1. BGaIn₂ (P3̄m1): ML-r²SCAN Im ε_inter at ħω = 1 eV 57
2. Cr₉IrPt₂N₃ (Pm3̄m): ML-r²SCAN Im ε_inter at ħω = 1 eV 37.6
3. CrNi2Ir2 (I4/mmm): ML-r²SCAN Im ε_inter at ħω = 1 eV 62
4. BaNiSi₂ (Cmcm): ML-r²SCAN Im ε_inter at ħω = 1 eV 18.1